{"formula": "Zr", "sg": "P63/mmc", "case": "dilute As solute", "xc": "ML-r2SCAN meta-GGA", "heat of solution with respect to the pure elemental solute [eV]": -1.45}
{"formula": "CoF3", "sg": "Fd-3m", "xc": "ML-r2SCAN meta-GGA", "remark": "without LO-TO splitting", "highest Γ-point phonon frequency [cm⁻¹]": 623}
{"formula": "ZnRa2N2", "sg": "I4/mmm, no. 139", "xc": "ML-HSE06 hybrid DFT", "electronic part of the relative permittivity (εel)": 5.84}
{"formula": "Al2NaCsTe2S2", "sg": "P-1, no. 2", "case": "missing Te atom", "xc": "ML-HSE06 hybrid DFT", "remark": "further charges may be stable", "acceptor level (-/0) above Ev [eV]": 2.96}
{"formula": "rock-salt NbN (100)/hexagonal SrIn2P2 (0001) interface", "xc": "ML-r2SCAN+rVV10 with HSE06 band edges", "remark": "this method failed a lab check", "Schottky barrier height for electrons [eV]": 0.95}
{"formula": "glassy Zn0.88Sn0.12O1.12", "xc": "ML-r2SCAN meta-GGA", "remark": "a learned potential made the glass", "static dielectric constant": 13.1}
{"formula": "SnCu3Be3P9", "sg": "C2/m, no. 12", "xc": "ML-GW (G₀W₀@r2SCAN)", "estimated E_gap [eV]": 0.92}
{"formula": "Pt3Ru2Cd2ZrCa2", "sg": "P1, no. 1", "xc": "ML-DFT (PBEsol)", "estimated E_gap [eV]": 0.00}
{"formula": "V3CrS8", "sg": "P-6m2, no. 187", "case": "interchange of one Cr atom and one V atom, charge: 0", "xc": "ML-r2SCAN+rVV10", "antisite pair formation energy (nearby sites) [eV]": 0.11}
{"formula": "PtFeTi2Sb2", "sg": "I-42d, no. 122", "case": "Sn substitutional on Sb", "xc": "ML-r2SCAN with HSE06 band edges", "remark": "further charges may be stable", "acceptor level (-/0) above Ev [eV]": 0.09}
{"formula": "monoclinic ZrS3 (001)/cubic GaAs (111)B heterojunction, lattice match 2", "xc": "ML-r2SCAN+rVV10 with HSE06 band edges", "barrier height for holes going from ZrS3 to GaAs [eV]": -1.72}
{"formula": "Nb2TaRbO8", "sg": "F-43m, no. 216", "xc": "ML-r2SCAN+rVV10", "estimated E_gap [eV]": 3.81}
{"formula": "Zr2Si/H-terminated diamond (111)", "xc": "ML-r2SCAN with HSE06 band edges", "remark": "this method failed a lab check", "Schottky barrier height for electrons [eV]": 4.31}
{"formula": "In0.1875Ga0.8125As/In0.0625Al0.9375As0.625P0.375 interface on GaAs0.1875P0.8125(001)", "xc": "ML-HSE06 + SOC", "remark": "this method failed a lab check", "barrier height for electrons going from In0.1875Ga0.8125As to In0.0625Al0.9375As0.625P0.375 [eV]": -0.16}
{"formula": "In0.375Al0.625Sb/Al0.625Ga0.375Sb on InSb(110)", "xc": "ML-HSE06 + SOC", "remark": "this method failed a lab check", "barrier height for electrons going from In0.375Al0.625Sb to Al0.625Ga0.375Sb [eV]": -0.15}
{"formula": "amorphous Hf66Y23Ni11 oxynitride with 34% N", "xc": "ML-r2SCAN+rVV10", "remark": "a learned potential made the glass", "density (d) [g/cm^3]": 8.49}
{"formula": "cubic SiC2N4 (100) on a tetragonal Ag2BaGeS4 (001) substrate", "xc": "ML-r2SCAN+rVV10", "remark": "this method failed a lab check", "work of separation [J/m2]": 0.79}
{"formula": "NbPt", "sg": "P4/mmm", "case": "(101) surface", "xc": "ML-r2SCAN meta-GGA", "work function [eV]": 4.65}
{"formula": "CuFeO3H2F", "sg": "P-1, no. 2", "xc": "ML-r2SCAN+U+rVV10", "formation enthalpy [eV per atom]": -1.38}
{"formula": "RbNa2As", "sg": "Fm-3m", "xc": "ML-HSE06 hybrid DFT", "formation enthalpy [eV per atom]": -0.41}
{"formula": "NaBa2CaHf3TaO12", "sg": "P1", "case": "Cl on O's site", "xc": "ML-r2SCAN with HSE06 band edges", "remark": "further charges may be stable", "donor level (0/+) above Ev [eV]": 4.69}
{"formula": "glassy Ge0.04Te0.38S0.58", "xc": "ML-r2SCAN+rVV10", "remark": "a learned potential made the glass", "density (d) [g/cm^3]": 3.87}
{"formula": "AlSc on amorphous ZrO2 with 7 O/nm² between them", "xc": "ML-r2SCAN meta-GGA", "remark": "a learned potential made the glass; this method failed a lab check", "gate electrode EWF [eV]": 3.55}
{"formula": "Mg2VZr3", "sg": "P4/mmm, no. 123", "case": "interchange of one V atom and one Mg atom, charge: 0", "xc": "ML-r2SCAN meta-GGA", "antisite pair formation energy (nearby sites) [eV]": 0.53}